Machine-learning estimates for materials that may not exist (not simulated directly).

When the InAlP2 (110)–Sc5Pb3 interface is calculated with ML-r²SCAN, the interface energy is -0.9 J/m². We ran ML-r²SCAN on the CdZnTe2 (001)–SrSi interface and found that its interface energy is -1.1 J/m². We ran ML-r²SCAN on the GaN (000-1)–Lu3Si5 interface and found that its interface energy is 0.0 J/m². We ran ML-r²SCAN on the In2AsP (110)–AuSn interface and found that its interface energy is 0.6 J/m². We ran ML-r²SCAN on the Si (111)–HfGe2 interface and found that its interface energy is 0.7 J/m². When VCoSi on AlGaN2(10-10) is calculated with ML-r²SCAN, the interface energy is 2.6 J/m². We ran ML-r²SCAN on the InGaAs2 (001)–NiSb interface and found that its interface energy is 0.9 J/m². We ran ML-r²SCAN on the ZnTe (001)–HfW2 interface and found that its interface energy is 1.0 J/m². We ran ML-r²SCAN on PdH on Ge(001) and found that its interface energy is -0.2 J/m². We ran ML-r²SCAN on Cd on BeTe(110) and found that its interface energy is 0.3 J/m². We ran ML-r²SCAN on the SiGe (110)–Pt2Te3 interface and found that its interface energy is 0.3 J/m². When the ZnO (0001)–VNi2 interface is calculated with ML-r²SCAN, the interface energy is 0.3 J/m². We ran ML-r²SCAN on the β-Ga2O3 (-201)–Ca interface and found that its interface energy is -6.4 J/m². We ran ML-r²SCAN on the Si (111)–Fe3Si interface, with interfacial S and found that its interface energy is 1.5 J/m². We ran ML-r²SCAN on the Si (001)–PdGa5 interface, with interfacial Al and found that its interface energy is 0.6 J/m². We ran ML-r²SCAN on the AlGaAs2 (001)–Sm interface and found that its interface energy is -3.1 J/m². When RhSb on BeTe(001) is calculated with ML-r²SCAN, the interface energy is 0.9 J/m². We ran ML-r²SCAN on the In2AsP (001)–VIr3 interface and found that its interface energy is 1.0 J/m². We ran ML-r²SCAN on RhSn2 on AlN(000-1) and found that its interface energy is 2.0 J/m². We ran ML-r²SCAN on the diamond (111)–LaSi interface and found that its interface energy is 3.0 J/m². When the InAlAs2 (001)–SrGe interface is calculated with ML-r²SCAN, the interface energy is -0.4 J/m². We ran ML-r²SCAN on the Ge (111)–Zr interface and found that its interface energy is -2.1 J/m². We ran ML-r²SCAN on the InAs (001)–LaIr5 interface and found that its interface energy is -0.4 J/m². We ran ML-r²SCAN on the BP (110)–TiB interface and found that its interface energy is 1.6 J/m². We ran ML-r²SCAN on LaSi on AlN(0001) and found that its interface energy is 1.7 J/m². When PdSi on AlGaN2(000-1) is calculated with ML-r²SCAN, the interface energy is 1.3 J/m². When the AlAs (110)–ZrIr3 interface is calculated with ML-r²SCAN, the interface energy is 0.7 J/m². We ran ML-r²SCAN on TaB on c-BN(001) and found that its interface energy is 4.6 J/m². When the InAs (001)–ZrNi interface is calculated with ML-r²SCAN, the interface energy is -0.2 J/m². We ran ML-r²SCAN on the c-BN (001)–WIr3 interface and found that its interface energy is 4.7 J/m². We ran ML-r²SCAN on Zr5Ge3 on β-Ga2O3(100) and found that its interface energy is -2.3 J/m². We ran ML-r²SCAN on the InGaP2 (001)–HfNi2Ga interface and found that its interface energy is 0.3 J/m².